Machine-learning estimates, not calculations

According to ML-predicted HSE06 hybrid DFT, the Be_Si-Zr_Si complex in 4H-carborundum has a binding energy (positive if they attract) (Be_Si(-2) + Zr_Si(0) → Be_Si–Zr_Si(-2)) of 0.3 eV.
At the ML-estimated HSE06 hybrid DFT level, the Sc_Y-O_i complex in C-type yttrium(III) oxide shows a binding energy (positive if they attract) (Sc_Y(0) + O_i(-2) → Sc_Y–O_i(-2)) of 0.08 eV.
At the ML-estimated HSE06 hybrid DFT level, Sr on Mo's site next to Ta on Mo's site in 2H-MoS2 [P63/mmc] shows a binding energy (positive if they attract) (Sr_Mo(0) + Ta_Mo(-1) → Sr_Mo–Ta_Mo(-1)) of 0.26 eV.
According to ML-predicted HSE06 hybrid DFT, the As_O-La_Zr complex in monoclinic zirconium oxide has a binding energy (positive if they attract) (As_O(+7) + La_Zr(-1) → As_O–La_Zr(+6)) of 1.74 eV.
At the ML-predicted HSE06 hybrid DFT level, the W_In-Li_i complex in bixbyite indium sesquioxide [Ia-3] shows a binding energy (positive if they attract) (between neutral defects) of -0.61 eV.
At the ML-HSE06 hybrid DFT level, the Lu_B-Co_i complex in boron nitride [F-43m] shows a binding energy (positive if they attract) (Fermi level at mid-gap) of 0.51 eV.
According to surrogate HSE06 hybrid DFT, In on Hf's site next to interstitial O in HfO2 [Pca21] has a binding energy (positive if they attract) (In_Hf(-1) + O_i(0) → In_Hf–O_i(-1)) of 0.18 eV.
At the ML-HSE06 hybrid DFT level, the Ca_Si-P_Si complex in beta-trisilicon tetranitride shows a binding energy (positive if they attract) (between neutral defects) of 4.8 eV.